At the ML-r²SCAN level, Dy2PdGeO6 [P21/m] (remark: 4f levels left out) shows a predicted smallest valence-to-conduction band separation at the same k-point of 1.40 eV.

At the ML-r²SCAN level, the Ti-Pd-Au compound Ti₂Pd₉Au [P4/mmm] shows a solar absorptance of an opaque sample of 35.5 %.

According to ML-r²SCAN, MgNb₃Si₄Pt₄ [Imma] has a volume of 16.1 Å³/atom.

At the ML-r²SCAN level, the Ti-Au-Al compound Ti₂AuAl₂ [P4/mbm] shows a fraction of daylight transmitted by a 10-nm-thick film of 22.3 %.

At the ML-r2SCAN+U and HSE06 level, VAs2O7 [Fdd2] shows a maximum thickness-shear electromechanical coupling coefficient k² of 5.2 %.

At the ML-r²SCAN level, Rh₈Pd₄In₉Y₄Ce₂Ca₃ [P4̄m2] shows an elastic stiffness C33 of 125 GPa.

At the ML-r²SCAN level, the Mn-Co-Mo-Ir compound Mn₅Co₁₀Mo₁₄Ir₄₂ [Fmmm] shows a slope of ln(magnetic moment) vs. ln(volume) of 1.29.

According to ML-r²SCAN, the Ir-Ag-Zn compound Ir₂AgZn₉ [P4/mmm] has a reflectivity (450 nm) of 51.2 %.

According to ML-DD-RSH-CAM, tin on the zinc site in zinc tin fluoride (ZnSnF₆) [R3̄] (remark: further charges may be stable) has a (1+/0) CTL below the CBM of 2.43 eV.

According to ML-r²SCAN, ordered Ba₀.₅Ca₀.₅S₃O₉ [P1] has a wavenumber of the highest-lying longitudinal polar phonon of 1409 cm-1.

According to ML-r2SCAN shifted to the HSE06 gap, W₂Sn₂AlNaS₈O₃ [C2/c] has a predicted energy difference ΔE (absorption onset minus band gap) of 0.181 eV.

At the ML-r²SCAN level, Y4Hf7Re20GeW4 [Amm2] shows a solar absorptance of an opaque sample of 39.5 %.